Predictions of a model fitted to DFT for known or invented materials (not calculations)

According to ML-r2SCAN, rhombohedral OsNbO₃F₃ in R3m, #160 has a states at Fermi level of 0.163 per eV per atom.